## Ba2CrN3 in P-1
ML-r2SCAN meta-GGA results
hole mass: 4.6 m_e